Estimated by a model fitted to DFT

P4/mmm TiAl(101) on F-43m BeS(110) by ML-predicted r²SCAN+rVV10 (remark: this method failed a lab check: work of separation) => work of interfacial separation 1.3 J/m²
RbBr(100) on a SrTiO$_3$(100) substrate by ML-predicted r²SCAN+rVV10 => work of interfacial separation 0.4 J/m²
Fm-3m KCl(100) on F-43m BP(100) by ML-predicted r²SCAN+rVV10 => work of interfacial separation 0.2 J/m²
Fd-3m Ca2Ta2O7(100) on Pa-3 MgTe2(100) by ML-predicted r²SCAN+rVV10 => work of interfacial separation 1.1 J/m²
Amm2 KNbO3(010) on Fd-3m MgAl2O4(110) by ML-predicted r²SCAN+rVV10 => work of interfacial separation 2.5 J/m²
PdSi(011) on a Ta$_2$N(11$\bar{2}$$\bar{1}$) substrate by ML-predicted r²SCAN+rVV10 => work of interfacial separation 3.2 J/m²
BiInO$_3$(010) on a ZnGa$_2$O$_4$(110) substrate by ML-predicted r²SCAN+rVV10 => work of interfacial separation 2.2 J/m²
SrPd$_5$(0001) on a CoPt(100) substrate by ML-predicted r²SCAN+rVV10 => work of interfacial separation 3.8 J/m²
HfO$_2$(011) (Pbca) on an AlPO$_4$(10$\bar{1}$0) substrate by ML-predicted r²SCAN+rVV10 => work of interfacial separation 1.6 J/m²
Pm-3m ScAl3(111) on Pm-3m LiTl(111) by ML-predicted r²SCAN+rVV10 => work of interfacial separation 1.4 J/m²
P4/mmm FePt(101) on P6/mmm ScB2(0001) by ML-predicted r²SCAN+rVV10 => work of interfacial separation 4.5 J/m²
SrPd$_5$(10$\bar{1}$0) on an ilmenite-type CaSnO$_3$(01$\bar{1}$2) substrate by ML-predicted r²SCAN+rVV10 (remark: this method failed a lab check: work of separation) => work of interfacial separation 1.4 J/m²
PtCoO$_2$(01$\bar{1}$2) on a MgSiAs$_2$(101) substrate by ML-predicted r²SCAN+rVV10 (remark: this method failed a lab check: work of separation) => work of interfacial separation 1.7 J/m²
CaSO$_4$(100) on a SrIn$_2$P$_2$(0001) substrate by ML-predicted r²SCAN+rVV10 => work of interfacial separation 0.5 J/m²
SiB$_3$(010) on an InAs(110) substrate by ML-predicted r²SCAN+rVV10 => work of interfacial separation 1.7 J/m²
Ni(100) on a Bi$_2$MoO$_6$(120) substrate by ML-predicted r²SCAN+rVV10 (remark: this method failed a lab check: work of separation) => work of interfacial separation 1.3 J/m²